- Bi2O3 (010) (bismite structure) with a RuAl (110) overlayer: ML-r²SCAN+rVV10 (remark: this method failed a lab check) work of separation (WoS) 1.2 J m-2
- Zr3CrSe5 (space group P-1, triclinic): ML-r²SCAN ΔEf -1.4 eV atom⁻¹
- SiO2 (110) [I-42d]/trigonal MgBr2 (0001) stack: ML-r²SCAN+rVV10 with HSE06 band edges valence-band edge of SiO2 above that of MgBr2 -1.7 eV
- tetragonal AgAuF4 (100) covered by cubic YB12 (100): ML-r²SCAN+rVV10 (remark: this method failed a lab check) work of interfacial separation 3.9 J m-2